Estimates, from a fitted model

Columns: ML-estimated highest zone-centre phonon frequency [cm⁻¹]; ML-estimated Debye temperature Θ_D [K]; ML-estimated formation enthalpy [eV atom⁻¹]; ML-estimated thermal conductivity [W/(m K)]; ML-estimated volume per atom [Å³]
K0.9Rb0.1LuS2 | 286 280 -2.1 3.25 25.0
Co0.1Bi2Se2.25S0.75 | 230 170 -0.31 0.58 27.3
H1 O2 V1 (P21/c, no. 14) | 1889 590 -2.0 7.5 8.64
CdCr1.4Rh0.6Se4 | 286 220 -0.65 2.01 21.7
Au4 C3 | 1150 180 0.63 13.2 15.93
Co1 Cs1 Mn1 O8 P2 | 1196 340 -2.3 2.07 14.67
Ge3 O9 Sn1 Sr1 | 920 420 -2.2 2.59 14.20
Cl0.9Br0.1 | 501 150 -0.17 1.01 28.2